Compound	Symmetry	Case	Functional	Remark	Result
Zn2Mn(PO4)2	P21/c, No. 14	Zn vacancy diffusion, ion charge: 2, path: the easiest	ML-r2SCAN+U on a learned potential's paths	-	E_mig 1.14 eV
Y2Sc2Nb3Fe3Sb7	Pmmm, No. 47	Nb_Sb + Sb_Nb antisite pair, charge: 0	ML-DFT (r2SCAN)	-	total energy change on exchanging the positions of two nearby atoms 2.56 eV
TmHf3B8(0001) surface	P-6m2, No. 187	-	ML-DFT (r2SCAN)	-	work function φ 3.36 eV
junction between Si1−xGex (x = 0.5) and AlAs1−xPx (x = 0.5), pseudomorphic on GaAs(001)	-	-	ML-HSE06 + SOC	this method failed a lab check	valence band discontinuity ΔE_v (positive if higher in Si0.5Ge0.5) 0.97 eV
NpCl4F	I4/m	-	ML-r2SCAN+rVV10	-	effective mass of a hole (m*_h) 13.5 mₑ
Y3RhGa10	Pmmm, No. 47	-	ML-DFT (r2SCAN)	-	Drude plasma energy ħΩ_p 3.63 eV
V2MnPd9	P4/mmm, No. 123	-	ML-DFT (r2SCAN)	-	K_0 178 GPa
AgZnInSe3	Cm, No. 8	H at an interstitial site	an ML model of the study of a defect (r2SCAN+rVV10, against HSE06's band edges)	further charges may be stable	energy of formation of the defect with the Fermi energy at the gap centre, in the growth limit that favours it 1.35 eV
CsInSe2	P63/mmc, No. 194	-	ML-DFT (r2SCAN)	-	predicted E_gap 1.60 eV
RbHgTe	Immm, No. 71	-	ML-r2SCAN+rVV10	-	electron band mass 0.218 mₑ
ZrZnIr2SnSb(001) surface	P-4m2, No. 115	-	ML-DFT (PBEsol)	-	work function φ 4.27 eV
NiSi/F-terminated diamond(110) stack	-	-	ML-r2SCAN with HSE06 band edges	this method failed a lab check	electron injection barrier 1.02 eV